a-Hf0.9Sr0.1O1.9/4H-SiC interface by ML-r2SCAN with hybrid band edges (remark: a learned potential made the glass; this method failed a lab check) => conduction band offset ΔEc (positive if lower in the semiconductor) 0.83 eV